Zr4AgPd (space group P4/mmm) was studied in ML-r²SCAN, where its ΔHf equals -0.29 eV per atom.

Within ML-r²SCAN+rVV10, Sn2WO7 (space group P4/nmm) is found to have an estimated energy gap of 1.54 eV.